Machine-learning estimates, not calculations

Task: estimate the ML-estimated DFT-r2SCAN result for migration of the Cu_Si–V_Si pair in 4H-SiC (P63mc, no. 186) (q = +1).
Answer: migration barrier 3.83 eV